Estimated by a model fitted to DFT

crystal, symmetry, system, functional, remark, (1−/2−) charge transition level above the VBM [eV]
monoclinic HfO2, "P2_1/c, no. 14", Lu–Na defect pair (Lu_{Hf}–Na_{Hf}), ML-HSE06 hybrid DFT, shallow levels aren't counted, 1.21